ML-r²SCAN predicts that the (001) surface of Al3Ti8O16 (P-4m2) has a surface energy γ of 1.34 J/m².
ML-r²SCAN gives the (20$\bar{2}$1) facet of In$_{2}$NbW$_{3}$ (P6$_{3}$/mmc, hexagonal) a surface energy γ of 1.88 J/m².
ML-r²SCAN predicts that the (211) facet of GaMnNi$_{4}$ (F$\bar{4}$3m, cubic) has a surface energy γ of 2.05 J/m².
ML-r²SCAN predicts that the (100) facet of Rh$_{2}$ZnAl$_{8}$ (C2/m, monoclinic) has a surface energy γ of 1.23 J/m².
ML-r²SCAN predicts that the (110) facet of YNi$_{3}$CuAl (P2/m, monoclinic) has a surface energy γ of 1.89 J/m².
ML-r2SCAN+rVV10 gives the (13$\bar{1}$) facet of MnGe$_{2}$As$_{3}$ (Cc, monoclinic) a surface energy γ of 0.77 J/m².
ML-r2SCAN+rVV10 predicts that the (0001) facet of InHf$_{4}$S$_{8}$ (R$\bar{3}$m, rhombohedral) has a surface energy γ of 0.13 J/m².
ML-r²SCAN gives the (20$\bar{1}$) facet of Zn$_{2}$PtAuO$_{4}$ (P2/m, monoclinic) a surface energy γ of 1.01 J/m².
ML-r2SCAN+rVV10 predicts that the (001) facet of GdOI (P4/nmm, tetragonal) has a surface energy γ of 0.10 J/m².
ML-r²SCAN predicts that the (010) facet of BeAl$_{3}$Cd$_{2}$Ag$_{3}$Po$_{9}$ (Pmm2, orthorhombic) has a surface energy γ of 0.21 J/m².
ML-r2SCAN+rVV10 predicts that the (001) facet of LiCa$_{2}$Sc$_{2}$AsS$_{4}$ (C2/m, monoclinic) has a surface energy γ of 0.71 J/m².
ML-r²SCAN predicts that the (10$\bar{1}$2) facet of Ag$_{5}$Al$_{9}$TiS$_{20}$ (P$\bar{3}$1m, trigonal) has a surface energy γ of 0.41 J/m².
ML-r2SCAN+D4 predicts that the (101) facet of germanium monosulfide (GeS) (Pnma, orthorhombic) has a surface energy γ of 0.29 J/m².
ML-r2SCAN+rVV10 predicts that the (001) facet of C$_{12}$H$_{16}$N$_{6}$Zn (Fddd, orthorhombic) has a surface energy γ of 0.12 J/m².
ML-r2SCAN+rVV10 gives the (100) facet of TaMg$_{2}$ (Fd$\bar{3}$m, cubic) a surface energy γ of 1.43 J/m².
ML-r²SCAN gives the (116) facet of Y$_{2}$IrAs (I4/mmm, tetragonal) a surface energy γ of 0.99 J/m².
ML-r2SCAN+rVV10 predicts that the (10$\bar{1}$1) facet of CdTe$_{4}$ (P3$_{1}$21, trigonal) has a surface energy γ of 0.32 J/m².
ML-RPBE gives the (111) facet of ScIr$_{7}$ (Fm$\bar{3}$m, cubic) a surface energy γ of 2.03 J/m².
ML-r2SCAN+U predicts that the (021) facet of Ba$_{2}$CuMoO$_{6}$ (Cmc2$_{1}$, orthorhombic) has a surface energy γ of 0.65 J/m².
ML-r2SCAN+rVV10 gives the (001) facet of RbSrSb (P4/nmm, tetragonal) a surface energy γ of 0.22 J/m².
ML-r²SCAN gives the (001) facet of MgErIr$_{2}$ (P4/mmm, tetragonal) a surface energy γ of 1.99 J/m².
ML-r2SCAN+rVV10 gives the (10$\bar{1}$2) facet of Ca$_{2}$PtNb$_{2}$BiAs$_{2}$ (P3m1, trigonal) a surface energy γ of 1.09 J/m².
ML-r²SCAN gives the (20-1) surface of Lu5NiTe5 (C2/m) a surface energy γ of 0.47 J/m².
ML-r²SCAN predicts that the (105) facet of Sr$_{2}$Ag$_{6}$P$_{5}$ (I4/mmm, tetragonal) has a surface energy γ of 0.62 J/m².